# Values estimated by a neural network for possibly hypothetical materials

* amorphous (SiO2)0.851(B2O3)0.092(Al2O3)0.057: ML-r2SCAN+rVV10 (remark: a learned potential made the glass) per-atom formation energy -2.92 eV atom⁻¹
* La2MnSnO6 (R-3): ML-r2SCAN+U modulus of rigidity (G) 55 GPa
* TaHfSb4 (Cm): ML-r²SCAN compression modulus 97 GPa
* Cd5Ga6O14 (Cmc2_1): ML-r²SCAN modulus of rigidity (G) 33.2 GPa
* amorphous La2Sn2O5 on GaN: ML-r2SCAN with hybrid band edges (remark: a learned potential made the glass; this method failed a lab check) CBO (barrier for electrons) 0.20 eV
* amorphous (Ta2O5)0.325(SiO2)0.371(BaO)0.305: ML-r2SCAN with HSE06's shift (remark: a learned potential made the glass; this method failed a lab check) estimated Tauc gap 5.02 eV
* Al4Sn3O12 (011) surface (Pnma): ML-r²SCAN ionization energy 7.31 eV
* Ba3ZrF10 (Cmcm): ML-r²SCAN effective hole mass 14.8 m0
* EuAt2 (P21/c): ML-r2SCAN+rVV10 and HSE06 static dielectric constant 8.2
* CaLaGaGe (100) surface (Amm2): ML-r²SCAN vacuum work function 2.65 eV
* amorphous Si75Ti9Sr9Al7 oxide: ML-r²SCAN (remark: a learned potential made the glass) estimated bandgap with tail states 3.40 eV
* Sc3CoC4/InAlAs2(001) interface: ML-r²SCAN energy per unit interface area -0.17 J/m2
* ScAsO3 (Pnma), As(i), growth conditions giving the lowest defect formation energy: ML-r2SCAN+rVV10 with HSE06 band edges (remark: further charges may be stable) ΔHf (EF = E_VBM + Eg/2) 5.38 eV
* LaCu2Ge2 (001) surface (I4/mmm): ML-RPBE CO adsorption energy (RPBE) -0.80 eV
* amorphous Te77B12Nb11 oxide: ML-r2SCAN+rVV10 (remark: a learned potential made the glass) modulus of elasticity in tension 49.2 GPa
* BL CrOBr: ML-r2SCAN+rVV10 (remark: this method failed a lab check) work of separation 0.251 J/m2
* TlBr3 (131) surface (Cmcm): ML-r²SCAN ionization energy 7.17 eV
* SrPb2YGaTi3O12 (P1), Al(Ti): an ML model of the study of a defect (r2SCAN, against HSE06's band edges) (remark: further charges may be stable) ΔHf of the defect at EF = E_VBM + Eg/2 in its most favorable growth limit -0.03 eV
* P-42_1c Pd4S(001)/P6_3/mmc InGaO3(0001): ML-r2SCAN+rVV10 with HSE06 band edges (remark: this method failed a lab check) ΦBn 0.40 eV
* Ca6La2NbGe8B12 (P6_322): ML-r²SCAN electron-phonon resistivity at 300 K 68 uOhm cm
* ZnSnS (100) surface (I4_1md): ML-RPBE E_ads(O) from RPBE 0.61 eV
* MnTa2Nb2B4C3 (10-15) surface (P-6m2): ML-PBEsol γ_surf 3.18 J/m2
* W3Cr gate on a-ZrO2: ML-r²SCAN (remark: a learned potential made the glass; this method failed a lab check) Φm,eff 4.04 eV
* Zr3Pt3O2 (012) surface (Fmmm): an ML model of the study of adsorption in HSE06 (starting from r2SCAN's structures) adsorption energy E_ads of OH calculated with the HSE06 hybrid functional -1.71 eV